Task: estimate the ML-HSE06 result for TlPbCl2F (P21/m).
Answer: predicted minimum vertical gap between the valence and conduction bands 4.24 eV

Q: What does ML-r²SCAN+U+rVV10 give for Cr2MnO8Tl (C2/m)?
A: The predicted minimum vertical gap between the valence and conduction bands is 1.36 eV.

Q: What does ML-HSE06 give for C14H15BrO2 (Aea2)?
A: The predicted minimum vertical gap between the valence and conduction bands is 4.33 eV.

Task: estimate the ML-HSE06 result for BiGa2O4 (P-1).
Answer: predicted minimum vertical gap between the valence and conduction bands 2.67 eV

Q: What does ML-r²SCAN+rVV10 give for Mg5Se4S (I41/amd)?
A: The predicted minimum vertical gap between the valence and conduction bands is 2.68 eV.

Q: What does ML-r²SCANh give for AmK2O8RbV2 (P-3m1)?
A: The predicted minimum vertical gap between the valence and conduction bands is 2.17 eV.

Q: What does ML-HSE06 give for Br5Cl2Sr2Tl3 (I4/mmm)?
A: The predicted minimum vertical gap between the valence and conduction bands is 4.53 eV.

Q: What does ML-r²SCAN+rVV10 give for Au3Ga2KSnTe6 (P312)?
A: The predicted minimum vertical gap between the valence and conduction bands is 1.04 eV.

Task: estimate the ML-r²SCAN+U result for CsF8In2Mo (P-1).
Answer: predicted minimum vertical gap between the valence and conduction bands 2.70 eV

Q: What does ML-r²SCANh give for Cr5La14O54W7 (P1)?
A: The predicted minimum vertical gap between the valence and conduction bands is 1.63 eV.

Task: estimate the ML-r²SCAN+rVV10 result for H2TeO4 (P212121).
Answer: predicted minimum vertical gap between the valence and conduction bands 2.94 eV

Q: What does ML-r2SCAN give for ordered Na0.5Li0.5TlCl4 (Pna21)?
A: The predicted minimum vertical gap between the valence and conduction bands is 2.42 eV.